Approximate values: calculated results with some random noise added.

For Ga- or In-site Fe at the In₀.₅Ga₀.₅As-on-InP(001) interface (1.43×10¹⁴/cm²), approximate DFT (r2SCAN) gives the E(solute at interface) − E(solute in bulk In₀.₅Ga₀.₅As) as -0.1 eV.
Within the approximate DFT (r2SCAN) approximation, the E(solute at interface) − E(solute in bulk In₀.₂₅Ga₀.₇₅N) for Ga- or In-site Cd at the In₀.₂₅Ga₀.₇₅N-on-GaN(0001) interface (2.85×10¹⁴/cm²) (remark: a nearly equal site gives another shift) takes the value 0.04 eV.
The approximate DFT (r2SCAN) segregation energy from bulk Si for Sb in place of Ge or Si at the interface of Si0.5Ge0.5 on Si(110) (0.6×10¹⁴ per cm²) (remark: the alloy is an ordered stand-in) is about 0.02 eV.
When Cd in place of Ga or In at the interface of In0.25Ga0.75N on GaN(0001) (2.85×10¹⁴ per cm²) (remark: a nearly equal site gives another shift) is treated with approximate DFT (r2SCAN), the E(solute at interface) − E(solute in bulk In₀.₂₅Ga₀.₇₅N) is 0.09 eV.
Method: approximate DFT (r2SCAN); property: segregation energy from bulk Si; structure: Sn in place of Ge or Si at the interface of Si0.5Ge0.5 on Si(111) (0.65×10¹⁴ per cm²) (remark: the alloy is an ordered stand-in); value: -0.05 eV.
With the approximate DFT (r2SCAN) functional, the E(solute at interface) − E(solute in bulk In₀.₅Ga₀.₅P) for Ga- or In-site Mg at the In₀.₅Ga₀.₅P-on-GaAs(001) interface (1.56×10¹⁴/cm²) works out to about -0.23 eV.
Method: approximate DFT (r2SCAN); property: E(solute at interface) − E(solute in bulk Al₀.₂₅Ga₀.₇₅As); structure: Al- or Ga-site Mn at the Al₀.₂₅Ga₀.₇₅As-on-GaAs(001) interface (1.56×10¹⁴/cm²); value: about -0.08 eV.
